At the ML-r²SCAN level, a (201) slab of monoclinic sodium aluminum iridium selenide Na2Al2Ir2Se7 (space group C2) shows an E_vac − E_VBM of 4.81 eV.
At the ML-r2SCAN+rVV10 with HSE06 band edges level, monolayer h-BN on Ti2CCl2 (remark: this method failed a lab check) shows an electron barrier height of 3.68 eV.